# Surrogate-model predictions for known or invented materials

[ML-r2SCAN+rVV10] body-centered cubic Na(111) on top of tetragonal Bi2O2Se(101) (remark: this method failed a lab check): work of interfacial separation = 1.1 J m-2
[ML-r2SCAN+rVV10] B1 MgO(100) on top of hexagonal InN(10-10) (remark: this method failed a lab check): work of interfacial separation = 0.8 J m-2
[ML-r2SCAN+rVV10] monoclinic V2O5(001) on top of hexagonal MoS2(0001) (remark: this method failed a lab check): work of interfacial separation = 0.3 J m-2
[ML-r2SCAN+rVV10] cubic CsBr(110) on top of monoclinic PbTi3O7(101) (remark: this method failed a lab check): work of interfacial separation = 0.5 J m-2
[ML-r2SCAN+rVV10] tetragonal BaTe2(112) on top of rhombohedral KPrS2(10-14) (remark: this method failed a lab check): work of interfacial separation = 0.5 J m-2
[ML-r2SCAN+rVV10] Fdd2 Ag2O3(110) on Fm-3m CaF2(110), fit 2 (remark: this method failed a lab check): work of interfacial separation = 0.7 J m-2
[ML-r2SCAN+rVV10] I-42m Cu2CdSiTe4(110) on Fm-3m PaAs(100) (remark: this method failed a lab check): work of interfacial separation = 1.1 J m-2
[ML-r2SCAN+rVV10] R3m BaTiO3(11-20) on Fm-3m NaCl(100), fit 2 (remark: this method failed a lab check): work of interfacial separation = 0.5 J m-2
[ML-r2SCAN+rVV10] monoclinic NbSb2(001) on top of tetragonal AlGaAs2(100) [zincblende (110)] (remark: this method failed a lab check): work of interfacial separation = 1.8 J m-2
[ML-r2SCAN+rVV10] P-3m1 AgScSe2(10-10) on I41/amd YSi2(001) (remark: this method failed a lab check): work of interfacial separation = 1.1 J m-2
[ML-r2SCAN+rVV10] orthorhombic PtSi(100) on top of MAX-phase Zr2InN(0001) (remark: this method failed a lab check): work of interfacial separation = 4.5 J m-2
[ML-r2SCAN+rVV10] rhombohedral Bi4Se3(0001) on top of body-centered cubic Ta(110), lattice match 2 (remark: this method failed a lab check): work of interfacial separation = 2.7 J m-2
[ML-r2SCAN+rVV10] P63mc BeO(11-20) on Fm-3m PbTe(110), fit 2 (remark: this method failed a lab check): work of interfacial separation = 0.3 J m-2
[ML-r2SCAN+rVV10] Pnma LaRhO3(110) on I4/mcm Mo2B(001) (remark: this method failed a lab check): work of interfacial separation = 3.9 J m-2
[ML-r2SCAN+rVV10] P4mm BaTiO3(100) on P212121 BaSiO3(001) (remark: this method failed a lab check): work of interfacial separation = 1.4 J m-2
[ML-r2SCAN+rVV10] tetragonal TiAl(110) on top of trigonal Er2O2Se(0001) (remark: this method failed a lab check): work of interfacial separation = 1.5 J m-2
[ML-r2SCAN+rVV10] orthorhombic Bi2SiO5(100) on top of cubic AlP(110) (remark: this method failed a lab check): work of interfacial separation = 2.1 J m-2
[ML-r2SCAN+rVV10] hexagonal Hf(0001) on top of tetragonal Bi2O2Se(112) (remark: this method failed a lab check): work of interfacial separation = 3.5 J m-2
[ML-r2SCAN+rVV10] Fm-3m Pt(111) on Fm-3m TbTe(100) (remark: this method failed a lab check): work of interfacial separation = 3.1 J m-2
[ML-r2SCAN+rVV10] rhombohedral Sb2Te3(0001) on top of SiO2(101) [P4_12_12] (remark: this method failed a lab check): work of interfacial separation = 0.8 J m-2
[ML-r2SCAN+rVV10] rutile-type RuO2(110) on top of tetragonal InGaAs2(001) [zincblende (100)] (remark: this method failed a lab check): work of interfacial separation = 1.3 J m-2
[ML-r2SCAN+rVV10] K2NiF4-type Ba2ZrS4(001) on top of orthorhombic Ca3GeO(110) (remark: this method failed a lab check): work of interfacial separation = 0.9 J m-2
[ML-r2SCAN+rVV10] trigonal MgI2(0001) on top of cubic Si(110), lattice match 2 (remark: this method failed a lab check): work of interfacial separation = 0.2 J m-2
[ML-r2SCAN+rVV10] face-centered cubic Pt(111) on top of cubic HfRu(111) (remark: this method failed a lab check): work of interfacial separation = 5.2 J m-2